To the reader: each result here is what a machine-learned model estimates the named functional would give, not a calculation or measurement. Some random noise has been added.

In the case of a Nb-on-Al substitution next to Sc in an interstitial position in alpha-Al2O3, the Eb (neutral defects, energy cost of separating the pair) from ML-estimated HSE06 is 2.10 eV.
The entry for a N–Co defect pair (N_i–Co_i) in zinc-blende ZnSe (F-43m, #216) records the ML-estimated HSE06 binding energy Eb (positive = bound) for neutral defects as 3.4 eV.
Applied to the Cl–Au complex (Cl_O–Au_i) in cassiterite (SnO2), ML-estimated HSE06 gives the Eb (neutral pair from neutral constituents, energy released on pairing) as 1.0 eV.
In the case of a complex of O substituting for S and Cu substituting for W in tungstenite (tungsten(IV) sulfide) (P63/mmc, #194), the binding energy Eb (positive = bound) for neutral defects from ML-estimated HSE06 is -0.1 eV.
Result for a vacancy of Ca next to interstitial N in CaF2 (Fm-3m), ML-estimated HSE06 level, binding energy of the complex (> 0 is attractive) for neutral defects: 4.8 eV.
System: a S–Mn defect pair (S(Se)–Mnᵢ) in zinc selenide; functional: ML-estimated HSE06; E_bind (energy cost of separating the pair) for neutral defects: 0.7 eV.
For a sodium–tellurium defect pair (Na_{i}–Te_{O}) in cuprite (cuprous oxide), the ML-estimated HSE06 binding energy Eb (positive means attraction) for neutral defects is 0.4 eV.
Density functional theory with ML-estimated HSE06 puts the binding energy (positive if they attract) (between neutral defects) for F on O's site next to interstitial Zr in β-Ga2O3 (C2/m) at -0.9 eV.
For the binding energy E_b (positive means attraction) for neutral defects of a C–W defect pair (C_Sb–W_i) in zincblende gallium antimonide, ML-estimated HSE06 yields about 1.31 eV.
For a Ga-on-Zr substitution paired with the O vacancy in ordered Hf0.5Zr0.5O2 (Pc, monoclinic, an ordered alloy), ML-estimated HSE06 gives the binding energy (positive if they attract) (between neutral defects) as about 3.9 eV.
Using ML-estimated HSE06, we find that the binding energy (positive if they attract) (between neutral defects) for Bi on Ga's site next to interstitial Ta in β-Ga2O3 (C2/m) is 1.3 eV.
Note on vanadium on Ge's site next to interstitial O in alpha-quartz GeO2 (P3121): binding energy of the complex (positive means attraction) for neutral defects with ML-estimated HSE06 is 3.3 eV.
Using ML-estimated HSE06, we find that the binding energy of the complex (positive = bound) for neutral defects for a B interstitial defect complexed with a Ti interstitial defect in sinoite (disilicon dinitride oxide) is 3.29 eV.
The ML-estimated HSE06 E_b (neutral defects, positive if bound) for a Sn dopant on a Ga site neighboring a Zr dopant on a Ga site (SnGa–ZrGa) in beta-gallium sesquioxide (C2/m) is 0.0 eV.
Here the binding energy for neutral pair from neutral constituents (positive means attraction) for P on Zn's site next to interstitial B in wurtzite ZnO (P63mc) is given by ML-estimated HSE06 as 1.4 eV.
Applied to molybdenum in an interstitial position next to arsenic on the oxygen site in α-quartz GeO₂ (#152), ML-estimated HSE06 gives the binding energy of the complex for neutral pair from neutral constituents (isolated defects minus complex) as 2.8 eV.
Going by ML-estimated HSE06, the association energy for neutral defects (> 0 is attractive) for the Ta_{Ga}–Sc_{Ga} complex in CuAu-I ordered In0.5Ga0.5As (#115, modeled as an ordered alloy) should be 0.69 eV.
Checked the ML-estimated HSE06 binding energy for the Te_Se substitutional defect adjacent to substitutional Cu on the W site in ML WSe2 (remark: all defects neutral) and got about 0.67 eV.
